Surrogate-model predictions

* alpha-Al2O3 [R-3c], molybdenum replacing an aluminum atom beside iodine in place of one oxygen atom: surrogate HSE06 pair binding energy for a Fermi level at the valence band's top -1.87 eV
* diamond, extra, interstitial manganese atom beside a Fe_i interstitial: estimated HSE06 neutral-state association energy 2.57 eV
* 4H-SiC, nearest-neighbor pair of a H interstitial and N substituting for Si: estimated HSE06 Fermi-level-dependent binding energy at mid-gap 1.97 eV
* diamond cubic Si, Zn on Si's site next to interstitial Fe: ML-estimated HSE06 complex binding energy with E_F at the conduction band's bottom 0.88 eV
* wurtzite GaN, Sr occupying one Ga site as a nearest neighbour of Sc on the Ga sublattice: surrogate HSE06 binding energy of the pair in charge state 0 0.06 eV
* monoclinic HfO2 [P2_1/c, no. 14], vanadium in an interstitial position adjacent to Hf-site Lu: ML-predicted DFT-HSE06 binding energy (positive if they attract) (between neutral defects) 3.97 eV
* beta-Ga2O3 [C2/m], complex of the Cu interstitial and substitutional Be on the Ga site at nearest-neighbour separation: estimated HSE06 binding energy (Fermi level at the host's own trapped hole's level) 0.69 eV
* cuprite Cu2O, one Zn atom in place of a host Cu atom directly beside F on the O sublattice: ML-HSE06 binding energy at E_F = the valence band's top -0.55 eV
* β-Si3N4, Be on Si's site next to interstitial O: ML-HSE06 binding energy (positive if they attract) (Be_Si(0) + O_i(+1) → Be_Si–O_i(+1)) 1.83 eV
* zinc-blende SiGe [F-43m], Al on Si's site next to interstitial N, an ordered alloy: surrogate HSE06 energy lowering upon pairing, Al_Si(-1) + N_i(0) → Al_Si–N_i(-1) 0.26 eV
* MgO [Fm-3m], Sc_Mg-Be_i pair: surrogate HSE06 binding energy (positive if they attract) (Sc_Mg(+1) + Be_i(+2) → Sc_Mg–Be_i(+3)) -0.98 eV
* zinc-blende GaAs, Fe on Ga's site next to Mg on Ga's site: ML-estimated HSE06 binding energy of the pair in charge state -2 -0.27 eV
* bixbyite In2O3, nearest-neighbor pair of P on the O site and Ba in place of one In atom: ML-predicted HSE06 energy lowering upon pairing, Ba_In(-1) + P_O(+5) → Ba_In–P_O(+4) 2.7 eV
* bulk 2H-WSe2, nearest-neighbour pair of W at an interstitial site and Li on the W sublattice: ML-predicted HSE06 binding energy (positive if they attract) (Li_W(-2) + W_i(+1) → Li_W–W_i(-1)) 3.2 eV
* tetragonal GeO2, substitutional Na on the Ge sublattice next to a H interstitial: surrogate HSE06 energy gain upon Na_Ge(+1) + H_i(+1) → Na_Ge–H_i(+2) 0.57 eV
* wurtzite ZnO, one Zn atom in an interstitial position and substitutional Ca on the Zn site side by side: ML-estimated HSE06 neutral-state association energy 0.46 eV
* rutile SnO2, complex of tin on the oxygen site and titanium substituting for tin: surrogate HSE06 fixed-charge binding energy (q = +4) 1.32 eV
* InGaZnO4 [P2/m], nearest-neighbor pair of Sr substituting for Ga and Sb in place of one Zn atom, an ordered alloy: ML-predicted HSE06 binding energy (positive if they attract) (Fermi level at the conduction band's bottom) 0.4 eV
* B3 AlAs, substitutional K on the Al site paired with one K atom in place of a host Al atom at nearest-neighbour distance: ML-estimated HSE06 reaction energy gain for K_Al(-1) + K_Al(0) → K_Al–K_Al(-1) 0.75 eV
* HfZrO4 [Pc], Sc in place of one Hf atom next to a vacancy on the Zr site, an ordered alloy: ML-predicted HSE06 association energy for Sc_Hf(-1) + v_Zr(0) → Sc_Hf–v_Zr(-1) 0.35 eV
* wurtzite AlN [P63mc], nearest-neighbour configuration of the In_Al substitutional defect and Ca on the Al sublattice: surrogate HSE06 binding energy (positive if they attract) (Ca_Al(+1) + In_Al(0) → Ca_Al–In_Al(+1)) -0.02 eV
* anatase TiO2 [I41/amd], Sc_Ti substitution paired with a H interstitial: ML-HSE06 pair binding energy at total charge 0 0.1 eV
* monoclinic ZrO2 [P21/c], Ag-on-Zr substitution next to the La-on-Zr substitution: ML-estimated HSE06 binding energy at E_F = mid-gap -0.23 eV
* hexagonal La2O3 [P-3m1], nearest-neighbor pair of a Sn_La substitution and Al substituting for La: ML-estimated HSE06 stabilization energy of the pair in Al_La(0) + Sn_La(+1) → Al_La–Sn_La(+1) 0.29 eV
* diamond-cubic Ge [Fd-3m], In on Ge's site next to Zn on Ge's site: surrogate HSE06 binding energy of the -3 complex -0.88 eV
* CuAu-I ordered InGaAs2 [P-4m2], substitutional Ba on the Ga site directly beside one S atom in place of a host As atom, an ordered alloy: ML-HSE06 binding energy with the Fermi level at mid-gap 0.83 eV
* h-BN [P63/mmc], 1NN complex of a single C atom replacing B with Re substituting for B: surrogate HSE06 binding energy when E_F lies at mid-gap 0.22 eV
* zinc-blende BAs, Si_As substitution paired with an extra, interstitial potassium atom: ML-HSE06 binding energy for all-neutral constituents 2.45 eV
* cubic GaP, Mg_Ga-Sr_Ga complex: surrogate HSE06 pair binding energy for a Fermi level at the valence band's top 0.48 eV
* fluorite CaF2, interstitial Li atom paired with the O interstitial at nearest-neighbour distance: estimated HSE06 charge-conserving binding energy for Li_i(+1) + O_i(-1) → Li_i–O_i(0) 0.86 eV
* litharge-type SnO, Si_Sn-H_i complex: ML-estimated HSE06 binding energy of the neutral pair 0.44 eV
* hafnon (HfSiO4), nearest-neighbour pair of the Be_Hf substitutional defect and the Ta-on-Hf substitution: ML-predicted HSE06 binding energy (positive if they attract) (Be_Hf(0) + Ta_Hf(+1) → Be_Hf–Ta_Hf(+1)) 0.29 eV